Surrogate-model predictions

When a MoTe2(001) [P2_1/m]/Fe(110) [Im-3m] junction is calculated with ML-estimated r²SCAN+rVV10, the work of interfacial separation is 1.6 J/m².
When a LaTaO4(001) [P2_1/c]/Cu3TaS4(110) [P-43m] junction is calculated with ML-estimated r²SCAN+rVV10, the work of interfacial separation is 1 J/m².
When a VB2(10-12) [P6/mmm]/HfSi2(010) [Cmcm] junction is calculated with ML-estimated r²SCAN+rVV10, the work of interfacial separation is 3.8 J/m².
We ran ML-estimated r²SCAN+rVV10 on a ZrSe3(001) [P2_1/m]/Sr3V2O8(01-12) [R-3m] junction and found that its work of interfacial separation is 0.3 J/m².
When a ZnO2H2(001) [P2_12_12_1]/ScTaO4(010) [P2/c] junction is calculated with ML-estimated r²SCAN+rVV10, the work of interfacial separation is 1.7 J/m².
When a W2C(101) [Pbcn]/LaSn3(111) [Pm-3m] junction is calculated with ML-estimated r²SCAN+rVV10, the work of interfacial separation is 3 J/m².
When Pnma SrRuO3(010) on Fm-3m LiF(100) is calculated with ML-estimated r²SCAN+rVV10 (remark: this method failed a lab check: work of separation), the work of interfacial separation is 1.2 J/m².
We ran ML-estimated r²SCAN+rVV10 on R-3c Ni3C(01-12) on P63/mmc C(0001) and found that its work of interfacial separation is 1.1 J/m².
When a LaCuO3(01-12) [R-3c]/Co2MnGe(100) [Fm-3m] junction is calculated with ML-estimated r²SCAN+rVV10, the work of interfacial separation is 5.1 J/m².
When a Ru7B3(0001) [P6_3mc]/La(111) [Fm-3m] junction is calculated with ML-estimated r²SCAN+rVV10, the work of interfacial separation is 4.4 J/m².
When Cu(001)/GeO2(110) (rutile type) is calculated with ML-estimated r²SCAN+rVV10 (remark: this method failed a lab check: a work of adhesion's change between two substrates), the work of separation (WoS) is 1.5 J/m².
When a ScAl3(100) [Pm-3m]/CaAg(001) [Cmcm] junction is calculated with ML-estimated r²SCAN+rVV10, the work of interfacial separation is 2 J/m².